Output of a DFT surrogate (not first-principles results):

We ran ML-r2SCAN, quasi-harmonic to first order on barium nickelate (Pnma) and found that its mean linear thermal expansion coefficient at 300 K from r2SCAN is 11.1 ppm/K.

When orthorhombic ScGaS$_3$ (#36) is calculated with ML-r2SCAN+rVV10, quasi-harmonic to first order, the mean linear thermal expansion coefficient at 300 K from r2SCAN is 9.6 ppm/K.

When rhombohedral ordered Li$_2$Se$_{0.8}$S$_{0.2}$ (#166) is calculated with ML-r2SCAN+rVV10, quasi-harmonic to first order, the mean linear thermal expansion coefficient at 300 K from r2SCAN is 23.9 ppm/K.

We ran ML-r2SCAN+rVV10, quasi-harmonic to first order on Nb3Al4RhW3 (Pmm2) and found that its mean linear thermal expansion coefficient at 300 K from r2SCAN is 6.1 ppm/K.